ML estimates for possibly hypothetical materials (not calculations)

We ran ML-r2SCAN shifted to the HSE06 gap on monoclinic InPb<sub>2</sub>SbO<sub>6</sub> (space group #12) and found that its refractive index at 589 nm is 2.38.
When tetragonal BeMgGe<sub>8</sub>S<sub>10</sub> (space group #129) is calculated with an ML model of an independent-particle absorption spectrum (r2SCAN, shifted to HSE06's gap), the refractive index at 589 nm is 4.55.
We ran ML-r2SCAN+rVV10 shifted to the HSE06 gap on rhombohedral LaNa<sub>2</sub>CsBr<sub>6</sub> (space group #146) and found that its refractive index at 589 nm is 1.71.
We ran an ML model of an independent-particle absorption spectrum (r2SCAN, shifted to HSE06's gap) on cubic Zr<sub>4</sub>Cu<sub>12</sub>SiO<sub>16</sub> (space group #197) and found that its refractive index at 589 nm is 2.33.
When NaBW2Se8 (space group P2/c) is calculated with ML-r2SCAN+U shifted to the HSE06 gap, the refractive index at 589 nm is 3.45.
We ran ML-r2SCAN+rVV10 shifted to the HSE06 gap on triclinic K<sub>2</sub>P<sub>2</sub>O<sub>5</sub>F<sub>2</sub> (space group #2) and found that its refractive index at 589 nm is 1.49.
When triclinic GaSr<sub>2</sub>Se<sub>4</sub> (space group #2) is calculated with ML-r2SCAN+rVV10 shifted to the HSE06 gap, the refractive index at 589 nm is 2.58.
We ran ML-r2SCAN shifted to the HSE06 gap on Li2RuTeO6 (space group Pm) and found that its refractive index at 589 nm is 2.76.
We ran ML-r2SCAN+rVV10 shifted to the HSE06 gap on monoclinic WKRbS<sub>4</sub> (space group #11) and found that its refractive index at 589 nm is 2.39.
We ran ML-r2SCAN+rVV10 shifted to the HSE06 gap on KSnBr3 (space group R3c) and found that its refractive index at 589 nm is 2.17.
We ran ML-r2SCAN+U shifted to the HSE06 gap on trigonal Cr<sub>2</sub>PbSeO<sub>8</sub> (space group #145) and found that its refractive index at 589 nm is 2.26.
We ran ML-r2SCAN+rVV10 shifted to the HSE06 gap on LiAg2NbO4 (space group P-42m) and found that its refractive index at 589 nm is 2.05.
We ran ML-r2SCAN+rVV10 shifted to the HSE06 gap on tetragonal In<sub>2</sub>CdBe<sub>4</sub>Te<sub>2</sub>Se<sub>6</sub> (space group #121) and found that its refractive index at 589 nm is 2.83.
We ran ML-r2SCAN+rVV10 shifted to the HSE06 gap on monoclinic AgYTeO (space group #4) and found that its refractive index at 589 nm is 3.10.
When orthorhombic PaSrNaO<sub>4</sub> (space group #74) is calculated with ML-r2SCAN shifted to the HSE06 gap, the refractive index at 589 nm is 1.82.
When cubic EuTlFr<sub>2</sub>F<sub>6</sub> (space group #225) is calculated with ML-r2SCAN shifted to the HSE06 gap, the refractive index at 589 nm is 1.61.
When triclinic Nd<sub>2</sub>Si<sub>2</sub>O<sub>7</sub> (space group #2) is calculated with ML-r2SCAN shifted to the HSE06 gap, the refractive index at 589 nm is 1.82.
When triclinic Zr<sub>4</sub>Dy<sub>6</sub>Ge<sub>2</sub>O<sub>21</sub> (space group #1) is calculated with ML-r2SCAN shifted to the HSE06 gap, the refractive index at 589 nm is 2.02.
We ran ML-r2SCAN+rVV10 shifted to the HSE06 gap on triclinic C<sub>11</sub>H<sub>6</sub>ClGa<sub>4</sub>O<sub>3</sub>Re (space group #2) and found that its refractive index at 589 nm is 2.13.
We ran ML-r2SCAN+rVV10 shifted to the HSE06 gap on KAl2GeAs (space group P-3m1) and found that its refractive index at 589 nm is 3.75.
When rhombohedral CaGeTe<sub>2</sub> (space group #166) is calculated with ML-r2SCAN+rVV10 shifted to the HSE06 gap, the refractive index at 589 nm is 4.47.
When monoclinic Zr<sub>3</sub>SrRa<sub>2</sub>F<sub>18</sub> (space group #15) is calculated with ML-r2SCAN shifted to the HSE06 gap, the refractive index at 589 nm is 1.56.
When monoclinic Al<sub>2</sub>Na<sub>6</sub>Te<sub>3</sub>S<sub>3</sub> (space group #12) is calculated with ML-r2SCAN shifted to the HSE06 gap, the refractive index at 589 nm is 2.24.
When triclinic Si<sub>11</sub>H<sub>10</sub>BrN<sub>3</sub>S (space group #2) is calculated with ML-r2SCAN+rVV10 shifted to the HSE06 gap, the refractive index at 589 nm is 2.39.
When triclinic SnMn<sub>2</sub>CaO<sub>6</sub> (space group #1) is calculated with ML-r2SCAN+U shifted to the HSE06 gap, the refractive index at 589 nm is 2.86.
When monoclinic PuRbCl<sub>5</sub> (space group #15) is calculated with ML-r2SCAN+rVV10 shifted to the HSE06 gap, the refractive index at 589 nm is 1.85.
We ran ML-r2SCAN shifted to the HSE06 gap on cubic GeS<sub>2</sub> (space group #227) and found that its refractive index at 589 nm is 2.93.
When monoclinic InK<sub>3</sub>Cl<sub>6</sub> (space group #14) is calculated with ML-r2SCAN+rVV10 shifted to the HSE06 gap, the refractive index at 589 nm is 1.67.
We ran ML-r2SCAN+rVV10 shifted to the HSE06 gap on monoclinic C<sub>12</sub>H<sub>10</sub>Ca<sub>2</sub>S<sub>4</sub>O<sub>10</sub> (space group #14) and found that its refractive index at 589 nm is 1.92.
When orthorhombic Fe<sub>2</sub>F<sub>7</sub> (space group #74) is calculated with ML-r2SCAN+U shifted to the HSE06 gap, the refractive index at 589 nm is 1.69.
We ran ML-r2SCAN+U shifted to the HSE06 gap on monoclinic In2NiZnO6 (space group P21/c) and found that its refractive index at 589 nm is 3.01.
When hexagonal Mo<sub>3</sub>Cu<sub>2</sub>O<sub>8</sub> (space group #186) is calculated with ML-r2SCAN+U shifted to the HSE06 gap, the refractive index at 589 nm is 3.45.